Estimated by a model fitted to DFT

{"compound": "GeO2", "space_group": "P42/mnm", "system": "vacancy-mediated N diffusion, rutile, on O's site, paired with a vacancy of O, charge -1", "method": "estimated r2SCAN", "diffusion barrier [eV]": 3.68}
{"compound": "Sc2O3", "space_group": "Ia-3", "system": "vacancy-mediated As diffusion, bixbyite, on O's site, paired with a vacancy of O, charge -1", "method": "ML-r2SCAN", "rate-limiting migration barrier [eV]": 2.97}
{"compound": "TiO2", "space_group": "I41/amd", "system": "Si in interstitial configuration in charge state +2, anatase", "method": "estimated r2SCAN", "migration enthalpy [eV]": 1.35}
{"compound": "Ga2O3", "system": "0 state of interstitial He atoms, β-phase", "method": "surrogate HSE06", "migration barrier [eV]": 0.56}
{"compound": "tetragonal ZrO2", "system": "0 state of mobile interstitial He", "method": "surrogate HSE06", "rate-limiting migration barrier [eV]": 1.28}
{"compound": "Al2O3", "system": "mobile interstitial Au with charge +2, corundum", "method": "ML-predicted HSE06", "activation energy for migration [eV]": 1.96}
{"compound": "CaF2", "space_group": "Fm-3m", "system": "Sb migration by the interstitial mechanism, fluorite-type, charge +3", "method": "ML-estimated HSE06", "rate-limiting migration barrier [eV]": 2.08}
{"compound": "GaSb", "space_group": "F-43m", "system": "+3 state of the interstitial Y atom, zinc-blende", "method": "estimated HSE06", "migration energy [eV]": 1.44}
{"compound": "LaAlO3", "space_group": "R-3c", "system": "Cu migration by the interstitial mechanism, rhombohedral, charge 0", "method": "ML-r2SCAN", "migration energy [eV]": 1.17}
{"compound": "La2O3", "space_group": "P-3m1", "system": "Co on interstitial sites with charge +3, hexagonal", "method": "ML-estimated r2SCAN", "migration energy [eV]": 1.71}
{"compound": "garnet Y3Al5O12", "system": "diffusing Be interstitials carrying total charge +2", "method": "estimated r2SCAN", "migration barrier [eV]": 0.86}
{"compound": "ZrSiO4", "system": "+4 state of interstitially diffusing Ge, zircon-type", "method": "ML-estimated r2SCAN", "hopping barrier for long-range diffusion [eV]": 1.08}
{"compound": "MgO", "space_group": "Fm-3m", "system": "interstitial Sn atom [0], rock-salt", "method": "surrogate r2SCAN", "activation energy for migration [eV]": 0.62}
{"compound": "crystalline InGaZnO4, with Ga and Zn ordered in rows", "system": "interstitially diffusing Co carrying total charge +3", "method": "ML-r2SCAN", "migration barrier [eV]": 1.37}
{"compound": "YF3", "space_group": "Pnma", "system": "-1 state of the Br interstitial, orthorhombic", "method": "ML-estimated r2SCAN", "rate-limiting migration barrier [eV]": 0.82}
{"compound": "BeO", "space_group": "P63mc", "system": "vacancy-assisted S on O sites (with V_O) in the 0 charge state, wurtzite", "method": "ML-r2SCAN", "diffusion barrier [eV]": 5.01}
{"compound": "SnO", "space_group": "P4/nmm", "system": "Ta_i, q = +5, tetragonal", "method": "ML-predicted HSE06", "rate-limiting migration barrier [eV]": 1.37}
{"compound": "rutile SnO2", "system": "interstitial C atoms [-2]", "method": "surrogate r2SCAN", "long-range migration barrier [eV]": 1.58}
{"compound": "Si2N2O", "system": "W_int carrying total charge +1, orthorhombic", "method": "ML-estimated HSE06", "kinetic barrier to long-range diffusion [eV]": 0.79}
{"compound": "C54 TiSi2", "system": "Br_Ti–V_Ti pair", "method": "estimated r2SCAN", "energy barrier for diffusion (excluding formation) [eV]": 3.74}
{"compound": "GaP", "space_group": "F-43m", "system": "interstitial W in the 0 charge state, zinc-blende", "method": "surrogate HSE06", "migration barrier [eV]": 1.28}
{"compound": "bulk 2H-MoS2", "system": "interstitial O atoms in charge state 0", "method": "ML-r2SCAN", "rate-limiting migration barrier [eV]": 1.36}
{"compound": "ZnO", "space_group": "P63mc", "system": "Mo interstitial in charge state +1, wurtzite", "method": "ML-predicted HSE06", "rate-limiting migration barrier [eV]": 0.93}
{"compound": "AlAs", "space_group": "F-43m", "system": "0 state of W interstitial, zinc-blende", "method": "ML-HSE06", "migration barrier [eV]": 1.61}
{"compound": "Co", "space_group": "P63/mmc", "system": "Ba on the Co site paired with a Co vacancy, hcp", "method": "ML-predicted r2SCAN", "rate-limiting migration barrier [eV]": 1.57}
{"compound": "SiC", "system": "Be atom at an interstitial site carrying total charge 0, 4H", "method": "ML-predicted HSE06", "migration barrier [eV]": 1.77}
{"compound": "wurtzite GaN", "system": "Zr_i with charge +2", "method": "estimated HSE06", "long-range migration barrier [eV]": 1.77}
{"compound": "WSe2", "space_group": "P63/mmc", "system": "Re in interstitial configuration with charge +2, bulk 2H", "method": "estimated r2SCAN", "energy barrier for diffusion (excluding formation) [eV]": 1.57}
{"compound": "In2O3", "system": "interstitially diffusing Nb [+3], bixbyite", "method": "estimated r2SCAN", "rate-limiting migration barrier [eV]": 1.81}
{"compound": "ZnTe", "space_group": "F-43m", "system": "vacancy-assisted La on Zn sites (with V_Zn) [-1], zinc-blende", "method": "estimated r2SCAN", "migration enthalpy [eV]": 1.66}
{"compound": "SiO2", "space_group": "P3221", "system": "diffusing Ge interstitials, q = -2, α-quartz", "method": "ML-estimated HSE06", "diffusion barrier [eV]": 1.01}
{"compound": "TaN", "system": "vacancy-mediated Li_Ta (V_Ta partner), WC-type", "method": "ML-estimated r2SCAN", "migration barrier [eV]": 2.95}